{"compound": "C6H8Cl3NO", "space_group": "R-3m", "method": "ML-r2SCAN+rVV10", "electron band mass [m₀]": 4}
{"compound": "2L-RhSe", "method": "ML-r2SCAN+rVV10", "remark": "this method failed a lab check", "interlayer separation energy [J m-2]": 0.54}
{"compound": "Y3Au3Bi4", "space_group": "I-43d", "system": "O on Bi's site", "method": "ML-HSE06", "remark": "further charges may be stable", "trap level Et − Ev (0/1-) [eV]": 0.4}
{"compound": "La6Y9Cu5Si15Au6", "space_group": "C2", "method": "ML-r²SCAN", "plasma energy [eV]": 1.9}
{"compound": "Hf4Cr3N8", "space_group": "C2/m", "method": "ML-LDA", "B0 [GPa]": 260}
{"compound": "amorphous Ta0.49Zr0.27Ti0.13Hf0.11O2.25", "method": "ML-r²SCAN", "remark": "a learned potential made the glass", "static relative permittivity": 21}
{"compound": "amorphous In0.67Sn0.24Mg0.09O1.58", "method": "ML-r2SCAN+rVV10", "remark": "a learned potential made the glass", "dens. [g cm⁻³]": 6.6}
{"compound": "B3Sc", "space_group": "Cmmm", "method": "ML-r²SCAN", "formation enthalpy [eV atom⁻¹]": -0.6}
{"compound": "MoPRh", "space_group": "P-62m", "method": "ML-r²SCAN", "plasma energy [eV]": 2.2}
{"compound": "CoN2Ta(10-14) slab", "space_group": "R-3m", "method": "ML-LDA", "work function φ [eV]": 4.0}
{"compound": "KNb0.25Sb0.75O3/YInO3 on BaSnO3(001)", "method": "an ML model of a dielectric-dependent hybrid + spin-orbit coupling", "remark": "this method failed a lab check", "valence-band edge of KNb0.25Sb0.75O3 above that of YInO3 [eV]": -0.2}
{"compound": "amorphous Hf0.66Lu0.24Al0.1O1.83", "method": "ML-r2SCAN+rVV10", "remark": "a learned potential made the glass", "E_form [eV atom⁻¹]": -3.7}
{"compound": "La2Co3CuGe4", "space_group": "P3m1", "method": "ML-r²SCAN", "B0 [GPa]": 98}
{"compound": "Au3S3Y(32-51) slab", "space_group": "R-3", "method": "ML-r2SCAN+rVV10", "ionization potential [eV]": 5.5}
{"compound": "In0.5625Al0.4375As0.4375Sb0.5625/ZnSe0.5S0.5 heterostructure on GaSb(110)", "method": "ML-HSE06 + spin-orbit coupling", "remark": "this method failed a lab check", "valence-band edge of In0.5625Al0.4375As0.4375Sb0.5625 above that of ZnS0.5Se0.5 [eV]": 0.9}
{"compound": "amorphous SiO2/HfO2 with a mixed-oxide dipole layer (50% P, 50% Zr)", "method": "ML-r²SCAN", "remark": "a learned potential made the glass; this method failed a lab check; the HfO2 is largely crystalline", "Vt shift [V]": -0.29}